Estimates for ideal, clean interfaces

* WB (112) on AlO2H (100): surrogate r2SCAN+rVV10 (remark: this method failed a lab check: work of separation) W_sep 0.59 J/m^2
* Hf2S (0001) on Cs (111): surrogate r2SCAN+rVV10 W_sep 1.34 J/m^2
* MgPd (100) on YN (100): surrogate r2SCAN+rVV10 (remark: this method failed a lab check: work of separation) W_sep 1.71 J/m^2
* P-3m1 Ta2C(01-11) on Fm-3m NdSe(100): surrogate r2SCAN+rVV10 W_sep 1.9 J/m^2
* Fm-3m Cu(111) on I41/amd Mo2N(100): surrogate r2SCAN+rVV10 W_sep 3.08 J/m^2
* K2SnCl6 (100) on RuIn3 (001): surrogate r2SCAN+rVV10 W_sep 0.43 J/m^2
* TmAu (100) on TbMg (100): surrogate r2SCAN+rVV10 W_sep 2.83 J/m^2
* Mo2GaC (0001) on HoHg (111): surrogate r2SCAN+rVV10 W_sep 3.46 J/m^2
* Ru-terminated RuSi (111) covered by Pb (001): surrogate r2SCAN+rVV10 (remark: this method has passed no lab check, and failed one on pairs that react) W_sep 2.01 J/m^2
* CaCd2P2 (10-11) on La2O2Se (01-11): surrogate r2SCAN+rVV10 W_sep 1.16 J/m^2
* Mo2C (010) on hexagonal GaN (10-10): surrogate r2SCAN+rVV10 (remark: this method failed a lab check: work of separation) W_sep 3.18 J/m^2
* Ti3Al (0001) on ZnCr2O4 (111): surrogate r2SCAN+rVV10 (remark: this method failed a lab check: work of separation) W_sep 3.31 J/m^2
* PtIn2 (111) on Si3Ge (110) [diamond structure (100)]: surrogate r2SCAN+rVV10 (remark: this method failed a lab check: work of separation) W_sep 1.76 J/m^2
* Ir (100) on ZnAl2Se4 (100): surrogate r2SCAN+rVV10 (remark: this method failed a lab check: work of separation) W_sep 2.39 J/m^2
* RuO2 (110) on NiF2 (110): surrogate r2SCAN+rVV10 (remark: this method failed a lab check: work of separation) W_sep 2.05 J/m^2
* Pm-3m ScRh3(111) on P63/mmc MoTe2(0001): surrogate r2SCAN+rVV10 (remark: this method failed a lab check: work of separation) W_sep 1.59 J/m^2
* Pm-3m Cu3Au(110) on Fddd Sc2S3(001): surrogate r2SCAN+rVV10 (remark: this method failed a lab check: work of separation) W_sep 1.44 J/m^2
* CaCO3 (10−14) covered by Ti (0001): surrogate r2SCAN+rVV10 (remark: this method failed a lab check: a work of adhesion's change between two substrates) W_sep 1.15 J/m^2
* LaFeO3 (110) on rhombohedral LaAlO3 (10-11): surrogate r2SCAN+rVV10 W_sep 3.74 J/m^2
* PtCoO2 (0001) on Mg (0001): surrogate r2SCAN+rVV10 W_sep 4.68 J/m^2
* BiOF (001) on BaSnO3 (100): surrogate r2SCAN+rVV10 W_sep 0.73 J/m^2
* Nb (110) on HfS3 (001): surrogate r2SCAN+rVV10 (remark: this method failed a lab check: work of separation) W_sep 3.08 J/m^2
* Mo3Ga (110) on cubic ZrO2 (110): surrogate r2SCAN+rVV10 (remark: this method failed a lab check: work of separation) W_sep 2.26 J/m^2
* AlTi4N3 (0001) on MgMoN2 (0001): surrogate r2SCAN+rVV10 (remark: this method failed a lab check: work of separation) W_sep 2.41 J/m^2
* SmRh (100) on TaRu (101): surrogate r2SCAN+rVV10 W_sep 4.31 J/m^2
* Cmcm SrSn(010) on P-3m1 Ni2In3(0001): surrogate r2SCAN+rVV10 W_sep 1.1 J/m^2
* BaO-terminated BaSnO3 (001) covered by Zr (0001): surrogate r2SCAN+rVV10 (remark: this method failed a lab check: a work of adhesion's change between two substrates) W_sep 1.56 J/m^2
* V2B3 (010) on Pt (100): surrogate r2SCAN+rVV10 W_sep 5.27 J/m^2
* La2Pd2O5 (110) on SrAl4O7 (100): surrogate r2SCAN+rVV10 W_sep 1.53 J/m^2
* MoN (10-10) on Ca (100): surrogate r2SCAN+rVV10 W_sep 2.29 J/m^2
* Th (111) on KBr (100): surrogate r2SCAN+rVV10 (remark: this method failed a lab check: work of separation) W_sep 0.31 J/m^2
* LaZn5 (0001) on LaMg2 (111): surrogate r2SCAN+rVV10 W_sep 2.44 J/m^2